The ML-estimated formation enthalpy exhibited by MoS7Se2 [Pmn21] is -0.31 eV atom⁻¹.